| Compound | Symmetry | Case | Theory | Remark | Result |
|---|---|---|---|---|---|
| triclinic Fe7Tl(PO4)8 | P1, no. 1 | (1 0 -2) facet | ML-r2SCAN+U | - | surface formation energy 0.55 J m-2 |
| orthorhombic silver hafnium neptunium sulfide (AgHfNpS4) | Imma, no. 74 | - | ML-r2SCAN+rVV10 | - | electron band mass 0.43 m₀ |
| BaSnWO6 | P312 | - | ML-DFT (r2SCAN) | without LO-TO splitting | highest optical phonon frequency at Γ 750 cm-1 |
| monoclinic barium iron ruthenium oxide (BaFe2Ru4O11) | C2/c, no. 15 | - | ML-r2SCAN+U | - | shear modulus G 67 GPa |
| CaDy2Pt2 | R-3 | - | ML-DFT (r2SCAN) | - | bulk modulus 74 GPa |
| Rb3Sc3PaS8 | R-3m | (11-20) surface | ML-r2SCAN+rVV10 | - | surface formation energy 0.60 J m-2 |
| Y5Ge3(10-10) [P63/mcm] deposited on Ag2SO4(011) [Fddd] | - | - | ML-r2SCAN+rVV10 | this method failed a lab check | W_sep 2.94 J m-2 |
| orthorhombic Mg6Zn2In intermetallic | Immm, no. 71 | - | ML-DFT (r2SCAN) | - | enthalpy of formation -0.05 eV atom⁻¹ |